{"formula": "Mg2TiO4", "sg": "Imma", "case": "interstitial O", "xc": "ML-r2SCAN with HSE06 band edges", "remark": "further charges may be stable", "E(+/0) - E_VBM [eV]": 1.34}
{"formula": "lanthanum magnesium zinc telluride La2MgZnTe5", "sg": "Cmc21", "case": "point defect Al_Zn", "xc": "ML-DFT-HSE06", "remark": "further charges may be stable", "E(+/0) - E_VBM [eV]": 1.35}
{"formula": "B3Li6Te9Y", "sg": "P21/c", "case": "point defect Va_Te", "xc": "ML-DFT-HSE06", "remark": "further charges may be stable", "E(+/0) - E_VBM [eV]": 1.15}
{"formula": "zinc scandium tin phosphide ZnSc2SnP4", "sg": "I-42m", "case": "point defect Sb_Sn", "xc": "ML-DFT-HSE06", "remark": "further charges may be stable", "E(+/0) - E_VBM [eV]": 1.45}
{"formula": "AsLi8Nb7S24", "sg": "R3", "case": "point defect Va_S", "xc": "ML-DD-RSH-CAM", "remark": "further charges may be stable", "E(+/0) - E_VBM [eV]": 1.06}
{"formula": "SrTiN2", "sg": "P4/nmm", "case": "Ca on Sr's site", "xc": "ML-DFT-HSE06", "remark": "further charges may be stable", "E(+/0) - E_VBM [eV]": 0.01}
{"formula": "indium titanium oxide In2TiO5", "sg": "Pnma", "case": "point defect N_O", "xc": "ML-r2SCAN with HSE06 band edges", "remark": "further charges may be stable", "E(+/0) - E_VBM [eV]": 1.57}
{"formula": "As3C3KO4", "sg": "C2/m", "case": "point defect Va_As", "xc": "ML-DD-RSH-CAM", "remark": "further charges may be stable", "E(+/0) - E_VBM [eV]": 1.36}
{"formula": "Cs2Te3", "sg": "Cmc21", "case": "F on Te's site", "xc": "ML-r2SCAN+rVV10 with HSE06 band edges", "remark": "further charges may be stable", "E(+/0) - E_VBM [eV]": 0.52}
{"formula": "BrNTi", "sg": "R-3m", "case": "point defect Ta_Ti", "xc": "ML-DD-RSH-CAM", "remark": "further charges may be stable", "E(+/0) - E_VBM [eV]": 1.44}
{"formula": "hafnium sulfide HfS2", "sg": "R-3m", "case": "point defect F_S", "xc": "ML-r2SCAN+rVV10 with HSE06 band edges", "remark": "further charges may be stable", "E(+/0) - E_VBM [eV]": 1.78}
{"formula": "Ag3AsSe4", "sg": "Pmn21", "case": "point defect I_Se", "xc": "ML-r2SCAN with HSE06 band edges", "remark": "further charges may be stable", "E(+/0) - E_VBM [eV]": 0.54}